| Crystal | Method | Remark | Electron barrier from the first layer into the second [eV] |
|---|---|---|---|
| In₀.₃₇₅Ga₀.₆₂₅As₀.₈₇₅Sb₀.₁₂₅/GaSb heterojunction, pseudomorphic on GaSb(001) | ML-HSE06 + SOC | this method failed a lab check | 0.80 |
| Al₀.₆₈₇₅Ga₀.₃₁₂₅As/Al₀.₅₆₂₅Ga₀.₄₃₇₅As heterojunction, pseudomorphic on GaAs₀.₈₁₂₅Sb₀.₁₈₇₅(001) | ML-HSE06 + SOC | this method failed a lab check | 0.05 |
| Zn₀.₁₂₅Cd₀.₁₈₇₅Mg₀.₆₈₇₅S/Hg₀.₀₆₂₅Mg₀.₉₃₇₅S heterojunction, pseudomorphic on GaAs(001) | ML-HSE06 + SOC | this method failed a lab check | -0.04 |
| ZnTe/InAs₀.₉₃₇₅Sb₀.₀₆₂₅ heterojunction, pseudomorphic on InP(001) | ML-HSE06 + SOC | this method failed a lab check | -1.58 |